Estimates, from a fitted model

Columns: ML-estimated Debye temperature [kelvin]; ML-estimated Young modulus [GPa]; ML-estimated linear thermal expansion coefficient [10⁻⁶/K]
HoAlSn = 290 111 14
YH$_3$F$_3$ = 390 58 21
Ba$_2$Os$_2$O$_7$ = 320 115 10
Ca2CoMnSn3Zn2 = 260 87 17
Dy$_2$Zr$_2$O$_7$ = 520 232 9
CuSbPbS1.87Se1.13 = 200 46.1 13
La3DyO = 200 78 12
Mn$_3$Au = 290 139 17